rhombohedral RbNdS$_{2}$(0001) deposited on rhombohedral Al$_{2}$O$_{3}$(01$\bar{1}$2) | ML-r2SCAN+rVV10 (remark: this method failed a lab check) | ideal work of separation (W$_{sep}$) 0.2 J/m2
bcc Ta(110) deposited on oP$_{10}$-CrB$_{4}$(100) | ML-r2SCAN+rVV10 (remark: this method failed a lab check) | ideal work of separation (W$_{sep}$) 5.5 J/m2
tetragonal La$_{2}$O$_{2}$Te(103) deposited on cubic BaS(100) | ML-r2SCAN+rVV10 (remark: this method failed a lab check) | ideal work of separation (W$_{sep}$) 0.7 J/m2
hexagonal Sm(0001) deposited on orthorhombic NdRhO$_{3}$(001) | ML-r2SCAN+rVV10 (remark: this method failed a lab check) | ideal work of separation (W$_{sep}$) 4.8 J/m2
P63/mmc VP(10-10) on P42/nmc ZrO2(100) | ML-r2SCAN+rVV10 (remark: this method failed a lab check) | ideal work of separation (W$_{sep}$) 1.0 J/m2
rhombohedral GaF$_{3}$(10$\bar{1}$4) deposited on orthorhombic RbO(001), coincidence cell 2 | ML-r2SCAN+rVV10 (remark: this method failed a lab check) | ideal work of separation (W$_{sep}$) 0.6 J/m2
hexagonal CdS(11$\bar{2}$0) deposited on rhombohedral SrNiF$_{6}$(10$\bar{1}$0) | ML-r2SCAN+rVV10 (remark: this method failed a lab check) | ideal work of separation (W$_{sep}$) 0.5 J/m2
L12 HfIr$_{3}$(100) deposited on hexagonal MoTe$_{2}$(0001) | ML-r2SCAN+rVV10 (remark: this method failed a lab check) | ideal work of separation (W$_{sep}$) 1.8 J/m2
rocksaline MgMoN$_{2}$(0001) deposited on bcc Mo(110) | ML-r2SCAN+rVV10 (remark: this method failed a lab check) | ideal work of separation (W$_{sep}$) 2.5 J/m2
monoclinic Ta$_{2}$Se$_{3}$(10$\bar{1}$) deposited on γ′-Cu$_{3}$Al(021) | ML-r2SCAN+rVV10 (remark: this method failed a lab check) | ideal work of separation (W$_{sep}$) 0.9 J/m2
tetragonal Ta$_{2}$Si(112) deposited on C15 HfMo$_{2}$(111) | ML-r2SCAN+rVV10 (remark: this method failed a lab check) | ideal work of separation (W$_{sep}$) 5.5 J/m2
P63/mmc BN(0001) on Ia-3 Gd2O3(110) | ML-r2SCAN+rVV10 (remark: this method failed a lab check) | ideal work of separation (W$_{sep}$) 0.5 J/m2
L12 NbRh$_{3}$(100) deposited on rock-salt LiI(100) | ML-r2SCAN+rVV10 (remark: this method failed a lab check) | ideal work of separation (W$_{sep}$) 1.1 J/m2
cubic HfC(100) deposited on tetragonal MnO$_{2}$(100) | ML-r2SCAN+rVV10 (remark: this method failed a lab check) | ideal work of separation (W$_{sep}$) 1.9 J/m2
cubic LaCd(100) deposited on cubic InSb(100) | ML-r2SCAN+rVV10 (remark: this method failed a lab check) | ideal work of separation (W$_{sep}$) 2.2 J/m2
tetragonal CdZnTe$_{2}$(112) [zincblende (110)] deposited on hexagonal AcCl$_{3}$(11$\bar{2}$0) | ML-r2SCAN+rVV10 (remark: this method failed a lab check) | ideal work of separation (W$_{sep}$) 0.2 J/m2
R3m InSe(0001) on Fm-3m SrF2(110) | ML-r2SCAN+rVV10 (remark: this method failed a lab check) | ideal work of separation (W$_{sep}$) 0.2 J/m2
cubic ScN(100) deposited on cubic TiPtGe(110) | ML-r2SCAN+rVV10 (remark: this method failed a lab check) | ideal work of separation (W$_{sep}$) 1.8 J/m2
cubic InAs(110) deposited on cubic Rb$_{2}$TeCl$_{6}$(111) | ML-r2SCAN+rVV10 (remark: this method failed a lab check) | ideal work of separation (W$_{sep}$) 0.2 J/m2
fcc Cu(111) deposited on cubic Ge(111) | ML-r2SCAN+rVV10 (remark: this method failed a lab check) | ideal work of separation (W$_{sep}$) 2.4 J/m2
Pnnm FeSe2(001) on Pnma LaGaO3(110) | ML-r2SCAN+rVV10 (remark: this method failed a lab check) | ideal work of separation (W$_{sep}$) 1.1 J/m2
P63/mmc Ru2B3(10-10) on I41/a SrMoO4(001) | ML-r2SCAN+rVV10 (remark: this method failed a lab check) | ideal work of separation (W$_{sep}$) 1.2 J/m2
P63/mmc Hf2S(10-12) on Fm-3m CaO(100) | ML-r2SCAN+rVV10 (remark: this method failed a lab check) | ideal work of separation (W$_{sep}$) 1.4 J/m2
P2/c ZnWO4(010) on Pmn21 AgCu2PS4(010) | ML-r2SCAN+rVV10 (remark: this method failed a lab check) | ideal work of separation (W$_{sep}$) 0.5 J/m2